Machine-learning estimates, not calculations

| Compound | Functional | Work of separation [J/m^2] |
|---|---|---|
| film of hexagonal WN (10-10) on tetragonal Ni3P (100) | ML-estimated r²SCAN+rVV10 | 2.1 |
| film of hexagonal Ru (0001) on L12 ThRh3 (111) | ML-estimated r²SCAN+rVV10 | 4.3 |